{"formula": "(001) ThCo2Si2 surface", "sg": "I4/mmm", "xc": "ML-RPBE", "RPBE ΔE_ads(*Cl) [eV]": -2.3}
{"formula": "(001) Mg13Ni4VO18 surface", "sg": "P4/nmm", "xc": "ML-BEEF-vdW, on RPBE's structures", "BEEF-vdW oxygen adsorption energy E_ads [eV]": 0.4}